a-SiO2/a-HfO2 (oxide layer: 50% Nd + 50% Sc); ML-r²SCAN (remark: a learned potential made the glass; this method failed a lab check; the HfO2 is largely crystalline); threshold voltage shift: -0.38 V
a-SiO2/a-HfO2 (oxide layer: 75% Ga + 25% Pr); ML-r²SCAN (remark: a learned potential made the glass; this method failed a lab check; the HfO2 is largely crystalline); threshold voltage shift: -0.14 V
amorphous SiO2/HfO2 with an oxide layer of 50% B and 50% Be; ML-r²SCAN (remark: a learned potential made the glass; this method failed a lab check; the HfO2 is largely crystalline); threshold voltage shift: 0.00 V
a-SiO2/a-HfO2 (oxide layer: 50% Gd + 50% Ti); ML-r²SCAN (remark: a learned potential made the glass; this method failed a lab check; the HfO2 is largely crystalline); threshold voltage shift: -0.22 V
a-SiO2/a-HfO2 (oxide layer: 50% Li + 50% Th); ML-r²SCAN (remark: a learned potential made the glass; this method failed a lab check; the HfO2 is largely crystalline); threshold voltage shift: -0.70 V
amorphous SiO2/HfO2 with an oxide layer of 50% Rb and 50% Ta; ML-r²SCAN (remark: a learned potential made the glass; this method failed a lab check; the HfO2 is largely crystalline); threshold voltage shift: -1.18 V
a-SiO2/a-HfO2 (oxide layer: 50% Ba + 50% Sm); ML-r²SCAN (remark: a learned potential made the glass; this method failed a lab check; the HfO2 is largely crystalline); threshold voltage shift: -1.00 V
amorphous SiO2/HfO2 with an oxide layer of 50% Ge and 50% Zr; ML-r²SCAN (remark: a learned potential made the glass; this method failed a lab check; the HfO2 is largely crystalline); threshold voltage shift: -0.08 V
a-SiO2/a-HfO2 (oxide layer: 75% Ca + 25% Ag); ML-r²SCAN (remark: a learned potential made the glass; this method failed a lab check; the HfO2 is largely crystalline); threshold voltage shift: -1.03 V
a-SiO2/a-HfO2 (oxide layer: 50% Eu + 50% Ti); ML-r²SCAN (remark: a learned potential made the glass; this method failed a lab check; the HfO2 is largely crystalline); threshold voltage shift: -0.22 V
a-SiO2/a-HfO2 (oxide layer: 50% Ag + 50% Sr); ML-r²SCAN (remark: a learned potential made the glass; this method failed a lab check; the HfO2 is largely crystalline); threshold voltage shift: -1.17 V
a-SiO2/a-HfO2 (oxide layer: 75% Rb + 25% Sm); ML-r²SCAN (remark: a learned potential made the glass; this method failed a lab check; the HfO2 is largely crystalline); threshold voltage shift: -1.75 V
a-SiO2/a-HfO2 (oxide layer: 50% Ba + 50% Yb); ML-r²SCAN (remark: a learned potential made the glass; this method failed a lab check; the HfO2 is largely crystalline); threshold voltage shift: -0.92 V
amorphous SiO2/HfO2 with an oxide layer of Nd; ML-r²SCAN (remark: a learned potential made the glass; this method failed a lab check; the HfO2 is largely crystalline); threshold voltage shift: -0.57 V
a-SiO2/a-HfO2 (oxide layer: 75% Na + 25% Y); ML-r²SCAN (remark: a learned potential made the glass; this method failed a lab check; the HfO2 is largely crystalline); threshold voltage shift: -1.36 V
a-SiO2/a-HfO2 (oxide layer: 50% Zn + 50% Sc); ML-r²SCAN (remark: a learned potential made the glass; this method failed a lab check; the HfO2 is largely crystalline); threshold voltage shift: -0.22 V
a-SiO2/a-HfO2 (oxide layer: 75% Bi + 25% Pb); ML-r²SCAN (remark: a learned potential made the glass; this method failed a lab check; the HfO2 is largely crystalline); threshold voltage shift: -0.78 V
a-SiO2/a-HfO2 (oxide layer: 75% Bi + 25% Sn); ML-r²SCAN (remark: a learned potential made the glass; this method failed a lab check; the HfO2 is largely crystalline); threshold voltage shift: -0.54 V
a-SiO2/a-HfO2 (oxide layer: 50% In + 50% V); ML-r²SCAN (remark: a learned potential made the glass; this method failed a lab check; the HfO2 is largely crystalline); threshold voltage shift: -0.14 V
a-SiO2/a-HfO2 (oxide layer: 50% Gd + 50% Sr); ML-r²SCAN (remark: a learned potential made the glass; this method failed a lab check; the HfO2 is largely crystalline); threshold voltage shift: -0.86 V
a-SiO2/a-HfO2 (oxide layer: 75% Ti + 25% Te); ML-r²SCAN (remark: a learned potential made the glass; this method failed a lab check; the HfO2 is largely crystalline); threshold voltage shift: -0.37 V
amorphous SiO2/HfO2 with an oxide layer of 50% Ag and 50% Ti; ML-r²SCAN (remark: a learned potential made the glass; this method failed a lab check; the HfO2 is largely crystalline); threshold voltage shift: -0.64 V
amorphous SiO2/HfO2 with an oxide layer of 75% Ba and 25% Cs; ML-r²SCAN (remark: a learned potential made the glass; this method failed a lab check; the HfO2 is largely crystalline); threshold voltage shift: -1.57 V
a-SiO2/a-HfO2 (oxide layer: 75% Mg + 25% Gd); ML-r²SCAN (remark: a learned potential made the glass; this method failed a lab check; the HfO2 is largely crystalline); threshold voltage shift: -0.38 V